Estimates, from a fitted model

# ML-estimated Young's modulus [gigapascals]; ML-estimated formation enthalpy per atom [eV per atom]
Fe0.75Cu0.25 is 140 0.08
V0.6Ta0.4B2 is 572 -0.69
Li16.42Si3Ge is 51 -0.26
As0.97P0.03 is 61 0.00
TeAs6O12 is 43 -1.27
SePt is 72 -0.32
LaH9CsS2BO10 (P-1, No. 2) is 29 -1.61
Ba0.42Ni4Sb8.1Ge3.9 is 110 -0.24
Ag3Ge is 80 0.03
Hg3Bi2F12 (P21/c, No. 14) is 52 -1.95
ErNi4Pt is 200 -0.45
InFe3O is 170 -0.47
LaY2NbS7 is 90 -1.98
Al2Pd2O7 is 300 -1.79
Ti2.91Hf0.09AlC2 is 290 -0.84
SmHg2Te2 is 50 -0.81
Pt7B6 is 170 -0.12
Ti0.2N0.8C is 49 0.07
Pr2Ni6P3 (P-62m, No. 189) is 170 -0.89
VGeCu2 is 130 -0.12
Si2As2O is 58 -0.84
C0.3Ge0.7 is 200 0.27
Li3Pr is 18 0.00
tantalum monohydride (TaH) is 210 -0.18